Machine-learning estimates, not calculations

{"formula": "monoclinic HfO2", "sg": "P21/c", "case": "B on Hf's site next to F on O's site", "xc": "estimated hybrid DFT (HSE06)", "pairing energy (B_Hf• + F_O• ⇌ (B_Hf-F_O)••, > 0 is attractive) [eV]": 0.41}